Approximate values from a learned model for real and hypothetical materials:

According to ML-r2SCAN + SOC, Cs2K3NpO6 (space group C2/m) has a conduction-band spin splitting of 0 meV.

According to ML-r2SCAN, Ge2HfMn2 (space group I4/mmm) has a crystal density of 9 g/cc.